Estimates for ideal, clean interfaces

Compound, Functional, Remark, Work of separation [J/m²]
Pbcn FeAl3Si2(001) on I4/mmm Cs2HgO2(001), ML-estimated r²SCAN+rVV10, this method failed a lab check: work of separation, 1.8